Estimates for ideal, clean interfaces

estimated r2SCAN+rVV10 gives Fm-3m CaSe(100) on P4/nmm TmOI(001) a work of separation of 0.23 J/m². estimated r2SCAN+rVV10 gives β-Mo2N(001) covered by γ′-Cu3Al(021) a work of separation of 2.85 J/m². estimated r2SCAN+rVV10 predicts that the Re(0001)/Bi2O3(010) (bismite structure) interface (remark: this method failed a lab check: a work of adhesion's change between two substrates) has a work of separation of 1.31 J/m². estimated r2SCAN+rVV10 predicts that hexagonal WN(10-10) covered by cubic YPd3(111) has a work of separation of 2.03 J/m². estimated r2SCAN+rVV10 gives I4/mmm HfH2(101) on P4/mmm MnPt(001) a work of separation of 3.15 J/m². estimated r2SCAN+rVV10 gives L10 MnPt(110) covered by tetragonal TaAs(103) a work of separation of 2.74 J/m². estimated r2SCAN+rVV10 predicts that Fm-3m VH2(111) on Fm-3m Ac(110) has a work of separation of 1.51 J/m². estimated r2SCAN+rVV10 gives cubic K2SiF6(111) covered by tetragonal BaTiO3(100) a work of separation of 0.44 J/m². estimated r2SCAN+rVV10 predicts that hexagonal SrAgP(10-10) covered by orthorhombic CaCl2(100) has a work of separation of 0.29 J/m². estimated r2SCAN+rVV10 predicts that R32 Ni3Se2(01-12) on Cmcm TiSi2(010) has a work of separation of 2.16 J/m². estimated r2SCAN+rVV10 predicts that cubic BeS(100) covered by tetragonal Ba2PbO4(001) has a work of separation of 1.69 J/m². estimated r2SCAN+rVV10 gives P4/mbm YB4(001) on Pm-3m MgAg(100) a work of separation of 2.54 J/m². estimated r2SCAN+rVV10 gives orthorhombic InGaN2(010) [wurtzite (10-10)] covered by orthorhombic Li2PdO2(011) a work of separation of 1.06 J/m². estimated r2SCAN+rVV10 predicts that SiO2(101) [I-42d] covered by palmierite-type Ba3V2O8(0001) has a work of separation of 0.58 J/m². estimated r2SCAN+rVV10 gives xenotime TbPO4(110) covered by CsCl-type TbZn(111) (remark: this method failed a lab check: work of separation) a work of separation of 1.46 J/m². estimated r2SCAN+rVV10 predicts that the Fe(110)/N-terminated TaN(10−12) (tungsten carbide structure) interface (remark: this method has passed no lab check, and failed one on pairs that react) has a work of separation of 3.15 J/m². estimated r2SCAN+rVV10 gives orthorhombic Rb2S5(001) covered by α-V2C(111) (remark: this method failed a lab check: work of separation) a work of separation of 3.82 J/m². estimated r2SCAN+rVV10 gives Pm-3m LaCd(110) on F-43m ZnSe(100) (remark: this method failed a lab check: work of separation) a work of separation of 1.54 J/m². estimated r2SCAN+rVV10 predicts that monoclinic HfSe3(001) covered by olivine-type Ca2GeO4(010) has a work of separation of 0.34 J/m². estimated r2SCAN+rVV10 gives Fd-3m ScNi2(100) on P-43m Cu3TaS4(100) (remark: this method failed a lab check: work of separation) a work of separation of 2.07 J/m². estimated r2SCAN+rVV10 predicts that trigonal Se(10-10) covered by hexagonal CdSe(0001)A has a work of separation of 0.26 J/m². estimated r2SCAN+rVV10 predicts that Fm-3m Ac(111) on P-3m1 SnSe2(0001) (remark: this method failed a lab check: work of separation) has a work of separation of 2.79 J/m². estimated r2SCAN+rVV10 gives monoclinic Gd3BiO3(100) covered by rock-salt HoS(100) (remark: this method failed a lab check: work of separation) a work of separation of 1.53 J/m². estimated r2SCAN+rVV10 gives chalcopyrite CuInTe2(001) covered by fcc Ni(110) (remark: this method failed a lab check: work of separation) a work of separation of 2.21 J/m². estimated r2SCAN+rVV10 predicts that monazite NdPO4(010) covered by cubic RuSi(100) has a work of separation of 0.72 J/m². estimated r2SCAN+rVV10 gives orthorhombic MoO3(100) covered by cubic TiNiSn(100) a work of separation of 1.75 J/m². estimated r2SCAN+rVV10 gives CsCl-type TmTl(111) covered by bcc Ta(111) a work of separation of 2.9 J/m². estimated r2SCAN+rVV10 predicts that rhombohedral CrGeTe3(0001) covered by fcc Au(111) (remark: this method failed a lab check: work of separation) has a work of separation of 0.72 J/m². estimated r2SCAN+rVV10 gives hexagonal Sr(0001) covered by cubic ScSe(100) a work of separation of 0.98 J/m². estimated r2SCAN+rVV10 predicts that tetragonal Ba2OTe(001) covered by hexagonal WC(11-20) (remark: this method failed a lab check: work of separation) has a work of separation of 1.43 J/m². estimated r2SCAN+rVV10 predicts that the Co(0001)/MoN(10−10) (δ-MoN structure) interface (remark: this method has passed no lab check, and failed one on pairs that react) has a work of separation of 3.08 J/m². estimated r2SCAN+rVV10 predicts that trigonal SrSb2O6(10-11) covered by hexagonal Pd2Si(11-21) (remark: this method failed a lab check: work of separation) has a work of separation of 1.7 J/m².